A fitted model's guesses for known or invented materials (not simulated directly).

Calculations on C6H4CuN6O4 in C2/m with ML-r²SCAN+D4 yield an ε_s of 4.73.